Approximate values: calculated results with some random noise added.

The predicted p-type barrier height for a Zr3Cu4Si2/β-Ga2O3(001) stack (remark: this method failed its lab check), using approximate r²SCAN with HSE06 band edges, is about 3.9 eV.
Within approximate HSE06 hybrid DFT, the (0/−) thermodynamic transition level below the conduction band edge for a nearest-neighbor C_S–C_S pair in 2H-S2W (P6_3/mmc, hexagonal) comes to about 1.07 eV.
Our approximate r²SCAN (VASP, relaxed) estimate of the dopant segregation energy referenced to the bulk for C for Ge in the film (site 24, with 7 Ti as neighbours) at a contact of amorphous Ti0.50(Si,Ge)0.50 on Si0.5Ge0.5, wide sample 6 is -0.66 eV.
This section concerns GaAs on Ge(110) with C incorporated on Ge sites at the interface (0.73 x 10^14 cm^-2), whose band offset shift (GaAs − Ge) in approximate r2SCAN meta-GGA is 0.00 eV.
Note that the approximate HSE06 hybrid DFT binding energy Eb (positive = bound) for neutral pair from neutral constituents for a nearest-neighbor F_i–P_Si pair in zinc-blende GeSi (ordered alloy phase) (remark: P_Si(+1) can rearrange into a lower defect; F_i can rearrange into a lower defect) is 1.5 eV.
With exchange and correlation described by approximate HSE06 + spin-orbit coupling, the hole barrier from AlP into GaAs0.3125P0.6875 for AlP/GaAs0.3125P0.6875 on AlP(001) is -0.78 eV.
Approximate r²SCAN with HSE06 band edges predicts the n-type barrier height for a WRh3/4H-SiC(000-1) stack (remark: this method failed its lab check) to be 2.0 eV.
Entry for a nearest-neighbor Y_Hf–F_O pair in orthorhombic HfO2 (Pca2_1, orthorhombic): approximate HSE06 hybrid DFT binding energy Eb (positive = bound) for F_O[+] + Y_Hf[0] ⇌ (F_O-Y_Hf)[+] = 0.36 eV.
For a vertical AlOCl/SnS heterostructure of monolayers (remark: this method failed a lab check: barrier for holes), we find the approximate r²SCAN+rVV10 with HSE06 band edges hole barrier from SnS into AlOCl to be about 3.2 eV.
The predicted electron barrier height shift for P_Si at the a-Co0.50Si0.50/Si contact (plane 4, site 2, 4 Si neighbours, sample 2), using approximate r²SCAN (Ansatz, on VASP's structure), is -0.71 eV.
The approximate HSE06 hybrid DFT prediction for the binding energy Eb (positive = bound) for Fermi level in the middle of the gap of a nearest-neighbor Vac_La–Hf_Al pair in rhombohedral AlLaO3 is about 0.72 eV.
If approximate HSE06 hybrid DFT is used for a nearest-neighbor H_i–H_i pair in anatase (O2Ti), the resulting binding energy Eb (positive = bound) for neutral pair from neutral constituents is -0.1 eV.
Based on approximate HSE06 hybrid DFT, the binding energy Eb (positive = bound) for neutral pair from neutral constituents for a nearest-neighbor Ta_Zr–Si_Zr pair in monoclinic O2Zr is estimated at about -0.2 eV.
Approximate HSE06 + spin-orbit coupling puts the hole barrier from In0.8125Ga0.1875P into In0.5Ga0.5As for the In0.8125Ga0.1875P/In0.5Ga0.5As heterojunction on a (110) InP substrate at -0.2 eV.
